# Values estimated by a neural network for materials that may not exist

Sn2Ge4B2As4O23 (P21) | ML-DFT (r2SCAN) | shear modulus 39.0 GPa
amorphous Hf0.62Si0.2Al0.18O0.764N0.764 | ML-r2SCAN with HSE06's shift (remark: a learned potential made the glass; this method failed a lab check) | predicted Tauc gap 3.63 eV
Ac2CuSbTe5 (Pnma) | ML-DFT (r2SCAN) | mean linear thermal expansion at 300 K 17.0 ppm/K
film of Se(10-10) on cubic MgF2(111) | ML-r2SCAN+rVV10 with HSE06 band edges | valence offset (film less substrate) 4.96 eV
MnPd3Te8 (C2/m), neutral V_{Te}, Te-rich growth conditions | ML-DFT (r2SCAN) | formation energy 1.12 eV
Mn2Ge6P (Cmm2) | ML-DFT (r2SCAN) | predicted band gap 0.00 eV
GeAl (021) (Cmcm) | ML-r2SCAN+rVV10 | surface energy 0.79 J/m²
Zr2SbS (R3m) | ML-DFT (r2SCAN) | plasma frequency 3.97 eV